Within ML-DD-RSH-CAM, interstitial P in tetragonal LuGa11Al4P16 (I-42m, no. 121) (remark: further charges may be stable) is found to have a charge-state transition level (+/0) referenced to the VBM of 1.0 eV.
Within ML-r2SCAN, quasi-harmonic to first order, orthorhombic Ba2PuO3N (Cmcm, no. 63) is found to have an average linear CTE at room temperature (r2SCAN) of 12 10⁻⁶/K.
Within ML-HSE06 with spin–orbit coupling, the interface of GaAs with ZnSeTe (18.75% Te) grown on GaP0.625Sb0.375(001) (remark: this method failed a lab check) is found to have a valence band lineup (GaAs measured from ZnSe0.8125Te0.1875) of 0.6 eV.
monoclinic Na4Ba3Ge2N6 (C2/m, no. 12) was studied in ML-HSE, where its formation energy from the elements equals -0.3 eV per atom.
The (111) surface of Cs2SiB4O9 (C2) (from the bulk band edges) was studied in ML-HSE, where its ionization potential equals 7.2 eV.
Within ML-r²SCAN, rhombohedral V2Rh3In2(0001) surface (R-3m, no. 166) is found to have a work function of 4.3 eV.
Within ML-r2SCAN with HSE06 band edges, a Nd-on-Al antisite in NdAlO3 perovskite (R-3c, no. 167) (remark: further charges may be stable; 4f levels left out) is found to have a charge-state transition level (0/-) referenced to the VBM of 5.8 eV.
Within ML-r2SCAN+rVV10 with HSE06 band edges, a Fe (110)/corundum-type In2O3 (11−20) stack is found to have an electron Schottky barrier of -0.7 eV.
Within ML-r²SCAN, a-SiO2-Al2O3-Y2O3 (25 mol% Al2O3 and 6.6 mol% Y2O3, balance SiO2) (remark: a learned potential made the glass) is found to have an estimated band gap including tail states of 4.6 eV.
triclinic TiSbTe4(001) surface (P1, no. 1) was studied in an ML model of the study of adsorption in HSE06+D4 (starting from r2SCAN's structures), where its F adsorption energy (HSE06+D4) equals 0.6 eV.
A F-for-S substitution in monoclinic Mg2ZnS3 (Cc, no. 9) was studied in an ML model of the study of a defect (r2SCAN, against HSE06's band edges) (remark: further charges may be stable), where its ΔE_f of the defect at midgap under optimal growth conditions for its formation equals 1.1 eV.
Within ML-r2SCAN+U and HSE06, triclinic SrMgCr(AsO4)2 (P-1, no. 2) is found to have an ε_s of 10.
a hexagonal MoS2 (0001)/cubic Ge (100) junction was studied in ML-r2SCAN+rVV10 with HSE06 band edges, where its valence band lineup (MoS2 measured from Ge) equals -0.9 eV.
Within ML-r²SCAN, Cr3Fe3PtRh17 (P-42m) is found to have an estimated bandgap of 0.0 eV.
Within ML-r²SCAN, the dilute limit of Mg doping in fcc Au is found to have a solution enthalpy referenced to the pure solute element of -1.6 eV.
amorphous Hf79Mg21 oxide was studied in ML-r2SCAN+rVV10 (remark: a learned potential made the glass), where its energy of formation ΔE_f equals -3.6 eV per atom.